Properties predicted by machine learning for possibly hypothetical materials (not calculations)

compound & space group & case & theory & remark & acceptor ionization energy (0/-) [eV] \\
\hline
rhombohedral Al1 La3 O6 & #148 & Ti-for-Al substitution & ML-r2SCAN with HSE06 band edges & further charges may be stable & 4.75 \\
monoclinic Cu1 H1 Li1 O5 S1 & #11 & Ni-for-Li substitution & ML-r2SCAN with HSE06 band edges & further charges may be stable & 4.14 \\
MgCdSe2 & R3m & Ti on Mg's site & ML-HSE06 & further charges may be stable & 2.88 \\
orthorhombic Ga2 Ge1 O5 & #63 & Cr-for-Ge substitution & ML-r2SCAN with HSE06 band edges & further charges may be stable & 3.06 \\